formula, symmetry, case, method, remark, result
Ag1 B1 In6, P2/c, -, ML-DFT-r2SCAN, -, absorptive part of the interband relative permittivity at 1.25 eV 48.0
Cs2AgBr3Cl, Amm2, -, ML-r2SCAN+rVV10 shifted to the HSE06 gap, -, Abbe value 7.6
TiWN6, P4/mmm, -, ML-DFT-r2SCAN, -, C13 68 GPa
"amorphous germanium-antimony-selenium-sulfur (2 at.% Ge, 22 at.% Sb, 3 at.% Se and 73 at.% S)", -, -, ML-r2SCAN+rVV10, a learned potential made the glass, average coordination number 2.3
Ag10 Au2 Ca1, Fmmm, -, ML-DFT-r2SCAN, -, localized surface plasmon resonance quality factor −ε1/ε2 at 633 nm 2.98
Ag3 Cl7 Sn1, Cm, -, ML-DFT-r2SCAN, -, stabilisation energy of the electron polaron 46 meV
Ag1 Ge4 Ir1 La2, Amm2, -, ML-DFT-r2SCAN, -, absorptive part of the interband relative permittivity at 0.75 eV 41.3
Ag4 Mg4 Zn3, I4/mmm, -, ML-DFT-r2SCAN, -, λ × ρ0 11.3 ×10⁻¹⁶ Ω m²
BaNb2O3(AsO4)2, P-31m, -, ML-DFT-r2SCAN, -, frequency of the highest polar LO mode 967 cm-1
Fr2 H3 Rb1, Immm, -, ML-r2SCAN+rVV10 shifted to the HSE06 gap, -, refractive index along the c axis at 589 nm 1.82
Ag2 Ca2 La6 Ru1 Ta1, Pmmm, -, ML-DFT-r2SCAN, -, C44 15.5 GPa
Al2 Ge1 Sn1, I-42d, -, ML-r2SCAN+rVV10, -, universal anisotropy 0.49
In1 K2 P2 S7, C2/m, -, ML-DFT-r2SCAN, -, band gap pressure coefficient -4 meV/GPa
Rh2 Ru1 Ta1, P4/mmm, -, ML-DFT-r2SCAN, -, cohesive energy (E_coh) 6.82 eV/atom
Ag2 Cd1 Se2 Sn1 Te2, P1, "(111) facet, from the bulk band edges", ML-DFT-HSE06, -, CBM depth below vacuum 4.91 eV
La4S4Te3, Amm2, -, ML-HSEsol, -, cell volume per atom 28.3 Å³/atom
Cs1 Nd1 S2, P63/mmc, -, ML-r2SCAN+rVV10, -, SOC-corrected formation energy -2.15 eV/atom
B1 Ti6 Zn2, P-31m, -, ML-DFT-r2SCAN, -, square root of the mean-square Fermi velocity 1.83 ×10⁵ m/s
Ag2 Mg1 S2 Sn1 Te2, Fmm2, -, ML-r2SCAN+rVV10, -, SOC-corrected formation energy -0.47 eV/atom
B1 N2 Ti1 V2, P63/mmc, -, ML-DFT-r2SCAN, -, net spin moment 0.000 Bohr magnetons per atom
Ag2O3(110) on TiO2(100) [P42/mnm], -, -, ML-r2SCAN+rVV10, -, minimum distance across the interface d_min 1.82 angstrom
O5 S1 Zr2, P2/c, -, ML-r2SCAN+rVV10, -, cohesive energy (E_coh) 6.52 eV/atom
Cd1 Cs1 Pt1 S2, Cmme, -, ML-r2SCAN+rVV10, -, longitudinal wave speed cL 2.94 km/s
"PtCoO2(01-12) contact to BaSnO3(100), coincidence cell 2", -, -, ML-r2SCAN+rVV10 with HSE06 band edges, this method failed a lab check, p-type barrier height 2.44 eV
Hg1 O3 Sb1, P-3, -, ML-DFT-r2SCAN, -, Frohlich constant for electrons 1.71
Ag2 In2 Sn3, C2/m, -, ML-DFT-r2SCAN, -, localized surface plasmon resonance quality factor −ε1/ε2 at 633 nm 1.14
Ru1 V3 W2, P4/mmm, -, ML-DFT-r2SCAN, -, degree of transport spin polarisation -9 %
GaAsSb (50% Sb)–In0.3125Al0.25Ga0.4375As heterointerface on a (001) AlAs substrate, -, -, ML-HSE06+SOC, -, predicted energy gap of In0.3125Al0.25Ga0.4375As 1.28 eV
Al1 Mn5 Pt6, Immm, -, ML-DFT-r2SCAN, -, real part of the dielectric function at 633 nm 3.6
Hf1 Se5, Cm, -, ML-r2SCAN+rVV10 and r2SCAN, -, "maximum e31,f 1.48 C/m2"
CsKI2F2, P21/c, -, ML-r2SCAN+rVV10 shifted to the HSE06 gap, -, direct absorption onset at α = 10 μm⁻¹ 4.15 eV
Y2Rh3Fe, R-3m, -, ML-DFT-r2SCAN, -, absorptive part of the interband relative permittivity at 0.75 eV 49.4